# Predictions of a model fitted to DFT

We ran ML-HSE06+SOC on the interface of InP with In₀.₃₁₂₅Al₀.₁₈₇₅Ga₀.₅As on a (001) InP substrate (remark: this method failed a lab check) and found that its E_v(first layer) - E_v(second layer) is -0.41 eV.
When a Mo₃Os contact on c-BN(001) is calculated with ML-r2SCAN with HSE06 band edges (remark: this method failed a lab check), the n-type barrier height is 3.49 eV.
We ran ML-HSE on Cr on the Nd site in Nd₃Cu₃Bi₄ (I4̄3d) (remark: further charges may be stable; 4f levels left out) and found that its E(0/+1) - E_VBM is 0.01 eV.
When 53.8Ta₂O₅-18.5HfO₂-13.8ZnO-13.8GeO₂ glass (mol%) is calculated with ML-r2SCAN with HSE06's shift (remark: a learned potential made the glass; this method failed a lab check), the estimated optical band gap (Tauc) is 4.77 eV.
When KTl₂Cl₃(1 1 0) (Immm) (from the bulk band edges) is calculated with ML-HSE, the valence band maximum below the vacuum level is 6.02 eV.
When Mg₃SiO₅ (Cmc2₁) is calculated with ML-r²SCAN, the average LTC at 300 K excluding isotope scattering, from r2SCAN Boltzmann transport calculations is 5.2 W m⁻¹ K⁻¹.
We ran ML-r²SCAN on Y₃CoPd (C2/m) and found that its estimated energy band gap is 0.00 eV.
We ran ML-r2SCAN+rVV10 with HSE06 band edges on bcc Ta(110) deposited on trigonal Er₂O₂Se(011̄1) (remark: this method failed a lab check; 4f levels left out) and found that its n-type barrier height is 0.76 eV.
When As₂₅Si₁₅Sb₄Ga₂₈Te₂₈ glass is calculated with ML-r2SCAN+D3 (remark: a learned potential made the glass), the formation energy per atom (ΔE_f) is -0.15 eV/atom.
We ran ML-r²SCAN on Rb₂AcTa₂SbO₁₀ (P1̄) and found that its average LTC at 300 K excluding isotope scattering, from r2SCAN Boltzmann transport calculations is 2.26 W m⁻¹ K⁻¹.
We ran ML-r²SCAN on BaCo₁₀As₆ (Pnma) and found that its ħω_p is 1.33 eV.
When terbium monoantimonide (Fm3̄m) is calculated with ML-r2SCAN+rVV10, the ħω_p is 2.41 eV.
When the interface of GaAsSb (Sb content 50%) with InAlAs (In content 87.5%) on a (110) InAs₀.₆₂₅P₀.₃₇₅ substrate is calculated with ML-HSE06+SOC (remark: this method failed a lab check), the E_c(second layer) - E_c(first layer) is -0.23 eV.
When Si₀.₈₂Ta₀.₁₈O₁.₇₃₅N₀.₂₃₇ glass is calculated with an ML model of a learned potential, the mass density (ρ) is 3.25 g cm⁻³.
When orthorhombic perovskite yttrium orthoscandate is calculated with ML-r2SCAN, quasi-harmonic to first order, the average linear CTE at 300 K (r2SCAN) is 7.6 ×10⁻⁶ K⁻¹.
We ran ML-r²SCAN on Tl₃TaS₂(112̄0) (R3m) and found that its specific surface energy is 0.28 J/m2.
We ran ML-r2SCAN+rVV10 with HSE06 band edges on monolayer HfS₂ on a Mo(111) electrode (remark: this method failed a lab check) and found that its n-type barrier height is 0.38 eV.
We ran ML-r2SCAN+rVV10 on 81.7SiO₂-13.6B₂O₃-4.7Al₂O₃ glass (mol%) (remark: a learned potential made the glass) and found that its formation energy per atom (E_form) is -2.89 eV/atom.
When the interface of InAs with In₀.₇₅Al₀.₂₅As₀.₁₈₇₅P₀.₈₁₂₅ on a (001) InP substrate is calculated with ML-HSE06+SOC (remark: this method failed a lab check), the E_c(second layer) - E_c(first layer) is 0.72 eV.
When cubic LiCl(100)/chalcopyrite AgInTe₂(110) is calculated with ML-r2SCAN+rVV10 with HSE06 band edges, the E_v(film) - E_v(substrate) is -2.74 eV.
We ran ML-r²SCAN on La₂SiC(1 1 2) (I4̄2d) and found that its specific surface energy is 0.76 J/m2.
When BaCu(PO₄)Cl (P2₁2₁2₁) is calculated with ML-r²SCAN, the modulus of rigidity is 33.0 GPa.
When a Zr₃In contact on ZnSe(110) is calculated with ML-r²SCAN, the interface energy per unit area is -0.30 J/m2.
We ran ML-r²SCAN on HoWO4Cl (P4/nmm) (at 300 K) and found that its isotopically pure lattice thermal conductivity is 1.94 W m⁻¹ K⁻¹.